Estimated by a model fitted to DFT

| Formula | Theory | Remark | Result |
|---|---|---|---|
| Nb₃B₂(110) [P4/mbm]/TiO₂(110) [P4₂/mnm] stack | ML-predicted r2SCAN+rVV10 | this method failed a lab check: work of separation | ideal work of separation (W_sep) 2.93 J/m² |
| Ru(0001) [P6₃/mmc]/PbS(100) [Fm3̄m] stack | ML-predicted r2SCAN+rVV10 | this method failed a lab check: work of separation | ideal work of separation (W_sep) 2.07 J/m² |
| Fd-3m LaRu2(110) on P63mc CdSe(11-20) | ML-predicted r2SCAN+rVV10 | this method failed a lab check: work of separation | ideal work of separation (W_sep) 1.75 J/m² |
| GeO₂(110) (rutile structure)–RuAl(110) interface | ML-predicted r2SCAN+rVV10 | this method failed a lab check: a work of adhesion's change between two substrates | separation work 1.65 J/m² |
| InGaO₃(0001) [P6₃/mmc]/CuScS₂(112̄0) [P3m1] stack | ML-predicted r2SCAN+rVV10 | - | ideal work of separation (W_sep) 1.14 J/m² |
| Pm-3m HfRu(100) on Fm-3m Th(111) | ML-predicted r2SCAN+rVV10 | - | ideal work of separation (W_sep) 5.12 J/m² |
| Ni(110) [Fm3̄m]/TiC(100) [Fm3̄m] stack | ML-predicted r2SCAN+rVV10 | - | ideal work of separation (W_sep) 2.99 J/m² |
| PbTi₃O₇(001) [P2₁/m]/RbLuS₂(0001) [R3̄m] stack | ML-predicted r2SCAN+rVV10 | - | ideal work of separation (W_sep) 0.53 J/m² |
| Pnma ZrPtGe(001) on I4/mmm Ba2PbO4(110) | ML-predicted r2SCAN+rVV10 | this method failed a lab check: work of separation | ideal work of separation (W_sep) 2.45 J/m² |
| TmTl(111) [Pm3̄m]/Cu₃Al(100) [Pmmn] stack | ML-predicted r2SCAN+rVV10 | - | ideal work of separation (W_sep) 2.31 J/m² |
| Cmcm TaB(010) on Fm-3m Au(100) | ML-predicted r2SCAN+rVV10 | - | ideal work of separation (W_sep) 3.88 J/m² |
| Pm-3m TiRe(111) on I-4 Ni3P(110) | ML-predicted r2SCAN+rVV10 | - | ideal work of separation (W_sep) 4.53 J/m² |